Rough figures, taken from calculations and perturbed at random

monoclinic HfO2 (P21/c), nearest-neighbour pair of Ca on the Hf sublattice and a single Nb atom replacing Hf by approximate HSE06 => reaction energy gain for Ca_Hf(-2) + Nb_Hf(0) → Ca_Hf–Nb_Hf(-2) 0.29 eV
4H-SiC (P63mc), Ti on the Si sublattice and F on the C sublattice on neighbouring sites by approximate HSE06 => binding energy of the pair in charge state 0 1.71 eV
α-Al2O3 (R-3c), Zn on the Al sublattice with one C atom in place of a host Al atom as its nearest neighbour by approximate HSE06 => binding energy of the +2 complex 0.53 eV
α-quartz SiO2, complex of C on the O site and Hf on the Si site by approximate HSE06 (remark: C_O–Hf_Si(-2) has rearranged away from the named sites) => binding energy (positive if they attract) (C_O(-2) + Hf_Si(0) → C_O–Hf_Si(-2)) 1.67 eV